Estimates, from a fitted model

compound | ML-estimated formation enthalpy [eV/atom]
Ta2InGa = -0.13
DyS0.99O0.01 = -2.28
TlRbS2 = -0.76
NdTaN2 (space group R-3m) = -1.52
Fe2Cu = 0.09
TiC0.49N0.49 = -1.46
TcO3 = -1.39
PtHg3Se2Cl6 = -0.61
CeScTe3 = -1.55
Mg14Ag51 = -0.09
YPd2 = -0.85
ZnFe3PO8 = -1.98
SrAs = -1.20
V3Te = -0.28
ErHoO3 = -3.91
EuO2 = -2.91